Machine-learning estimates, not calculations

Formula; Functional; Remark; Work of separation [J/m²]
Cmcm Sr2Ta2O7(010) on Pnma Sb2Se3(100); ML-predicted r2SCAN+rVV10; -; 0.25
cubic YIr2(110) on top of tetragonal MoO2(100); ML-predicted r2SCAN+rVV10; -; 2.7
Fd-3m YNi2(111) on Fm-3m Xe(110); ML-predicted r2SCAN+rVV10; this method failed a lab check: work of separation; 0.22
Imm2 Cu2SnTe3(101) on I4/mcm RbN3(100); ML-predicted r2SCAN+rVV10; this method failed a lab check: work of separation; 0.33
hcp Os(10-10) on top of rhombohedral NaScO2(0001); ML-predicted r2SCAN+rVV10; this method failed a lab check: work of separation; 0.78
R-3m CdCN2(01-12) on Fddd Sc2S3(001); ML-predicted r2SCAN+rVV10; -; 1.3
P6/mmm ZrB2(10-11) on F-43m GaSb(100); ML-predicted r2SCAN+rVV10; this method failed a lab check: work of separation; 1.83
cubic YbHg(111) on top of cubic CdSe(100); ML-predicted r2SCAN+rVV10; this method failed a lab check: work of separation; 1.79
tetragonal Ti5Te4(110) on top of cubic TiW(100) [bcc (100)]; ML-predicted r2SCAN+rVV10; -; 1.9
CsCl-type NdZn(110) on top of hexagonal MoC(10-10); ML-predicted r2SCAN+rVV10; -; 3.47
Nb(110) on a ZrN(110) substrate; ML-predicted r2SCAN+rVV10; this method has passed no lab check, and failed one on pairs that react; 3.83
hcp Tl(10-10) on top of α-Ta(110); ML-predicted r2SCAN+rVV10; -; 2.23
Sb(0001) on a TiAl-terminated Ti3AlN(001) substrate; ML-predicted r2SCAN+rVV10; this method has passed no lab check, and failed one on pairs that react; 1.64
α-Th(100) on top of ferroelectric orthorhombic HfO2(100); ML-predicted r2SCAN+rVV10; this method failed a lab check: work of separation; 2.23
Ni(111) on Nb2C(0001) (anti-CdI2 structure); ML-predicted r2SCAN+rVV10; this method has passed no lab check, and failed one on pairs that react; 5.29
P213 PdGa(111) on P-3m1 TiS2(0001); ML-predicted r2SCAN+rVV10; this method failed a lab check: work of separation; 1.22
cubic InP(110) on top of 1:2 ordered perovskite Ba3MgNb2O9(11-20); ML-predicted r2SCAN+rVV10; -; 1.03
cubic MgAu(110) on top of L12 NbIr3(100); ML-predicted r2SCAN+rVV10; -; 3.37
P21/m TaSe3(10-2) on Pnma Co2Si(100); ML-predicted r2SCAN+rVV10; -; 2.44
hexagonal WN(10-10) on top of tetragonal BaSe3(100); ML-predicted r2SCAN+rVV10; this method failed a lab check: work of separation; 0.45
CsCl-type SmRh(111) on top of zinc-blende ZnTe(111)A; ML-predicted r2SCAN+rVV10; this method failed a lab check: work of separation; 1.76
Pmc21 AlInN2(110) [wurtzite (10-10)] on I4/mmm Sr4P2O(110); ML-predicted r2SCAN+rVV10; -; 1.18
I4/mmm ZrH2(101) on P-3m1 Ti2O(0001); ML-predicted r2SCAN+rVV10; -; 3.21
hexagonal YGa2(0001) on top of orthorhombic GeS(001); ML-predicted r2SCAN+rVV10; this method failed a lab check: work of separation; 2.48
trigonal Ti3O(0001) on top of CsCl-type TbZn(111); ML-predicted r2SCAN+rVV10; -; 3.33
P-62m TaN(10-11) on P4/mbm Hf3Ge2(110); ML-predicted r2SCAN+rVV10; -; 3.49
monoclinic Pd7Se2(10-1) on top of tetragonal Sr2TiO4(001); ML-predicted r2SCAN+rVV10; this method failed a lab check: work of separation; 1.12
hexagonal CaP(10-10) on top of tetragonal CuGaSe2(110); ML-predicted r2SCAN+rVV10; -; 1.21
cubic NaCl(100) on top of half-Heusler ZrCoBi(100); ML-predicted r2SCAN+rVV10; -; 0.53
Fddd TiSi2(111) on P-6m2 WC(11-20); ML-predicted r2SCAN+rVV10; -; 3.48
Pmn21 TaIrTe4(001) on Fm-3m ThN(100); ML-predicted r2SCAN+rVV10; -; 1.2
P63mc CdSe(11-20) on P21 HfZrO4(001) [ferroelectric hafnia (100)]; ML-predicted r2SCAN+rVV10; -; 0.64